amorphous Zn72Ge20Si8 oxide
functional: ML-r²SCAN+rVV10
remark: a learned potential made the glass
elastic modulus: 84 GPa

amorphous Hf83Ti17 oxide
functional: ML-r²SCAN+rVV10
remark: a learned potential made the glass
elastic modulus: 147 GPa

non-crystalline Zr0.42Hf0.4Si0.13Al0.05O0.625N0.9
functional: ML-r²SCAN+rVV10
remark: a learned potential made the glass
elastic modulus: 157 GPa

amorphous Te58W42 oxide
functional: ML-r²SCAN+rVV10
remark: a learned potential made the glass
elastic modulus: 45.7 GPa

amorphous Ge23Sb8Se69
functional: ML-r²SCAN+rVV10
remark: a learned potential made the glass
elastic modulus: 14.7 GPa

amorphous Al71B29
functional: ML-r2SCAN
remark: a learned potential made the glass; the modulus is about 15% above a fully relaxed glass's
elastic modulus: 111 GPa

amorphous Sb32Ge10Al52Se6
functional: ML-r²SCAN+rVV10
remark: a learned potential made the glass
elastic modulus: 62 GPa

non-crystalline Y15C34N51 (mass density 3.314 g cm⁻³)
functional: ML-r²SCAN+rVV10
remark: a learned potential made the glass
elastic modulus: 373 GPa

a-W53Zr32Al10Cu5
functional: ML-r2SCAN
remark: a learned potential made the glass; the modulus is about 15% above a fully relaxed glass's
elastic modulus: 132 GPa

non-crystalline (SnO2)0.639(Al2O3)0.224(Ga2O3)0.136
functional: ML-r²SCAN+rVV10
remark: a learned potential made the glass
elastic modulus: 142 GPa

amorphous Ge44In31S25
functional: ML-r²SCAN+rVV10
remark: a learned potential made the glass
elastic modulus: 57 GPa

amorphous As48Ag44Mg8 oxide
functional: ML-r²SCAN+rVV10
remark: a learned potential made the glass
elastic modulus: 52.6 GPa

non-crystalline (Al2O3)0.431(La2O3)0.293(ZrO2)0.276
functional: ML-r²SCAN+rVV10
remark: a learned potential made the glass
elastic modulus: 106 GPa

non-crystalline Al0.78Y0.22O0.475N0.683
functional: ML-r²SCAN+rVV10
remark: a learned potential made the glass
elastic modulus: 169 GPa

non-crystalline Sn20Ge17As32Te31
functional: ML-r²SCAN+rVV10
remark: a learned potential made the glass
elastic modulus: 30.4 GPa

a-La45Pd29Fe26
functional: ML-r2SCAN
remark: a learned potential made the glass; the modulus is about 15% above a fully relaxed glass's
elastic modulus: 40.3 GPa

non-crystalline Sn70N30 (at.%, mass density 2.671 g cm⁻³)
functional: ML-r²SCAN+rVV10
remark: a learned potential made the glass
elastic modulus: 90 GPa

non-crystalline Si0.66Mg0.3B0.04O1.328N0.234
functional: ML-r²SCAN+rVV10
remark: a learned potential made the glass
elastic modulus: 99 GPa

amorphous W41Zr36Al13Fe10
functional: ML-r2SCAN
remark: a learned potential made the glass; the modulus is about 15% above a fully relaxed glass's
elastic modulus: 121 GPa

non-crystalline (ZrO2)0.505(TiO2)0.442(Bi2O3)0.053
functional: ML-r²SCAN+rVV10
remark: a learned potential made the glass
elastic modulus: 122 GPa

non-crystalline (ZnO)0.46(WO3)0.257(GeO2)0.214(Ga2O3)0.07
functional: ML-r²SCAN+rVV10
remark: a learned potential made the glass
elastic modulus: 62 GPa

non-crystalline (Ga2O3)0.471(TiO2)0.529
functional: ML-r²SCAN+rVV10
remark: a learned potential made the glass
elastic modulus: 112 GPa

non-crystalline Ge19Sb21Te34S26
functional: ML-r²SCAN+rVV10
remark: a learned potential made the glass
elastic modulus: 21.1 GPa

non-crystalline Al56Se44
functional: ML-r²SCAN+rVV10
remark: a learned potential made the glass
elastic modulus: 54 GPa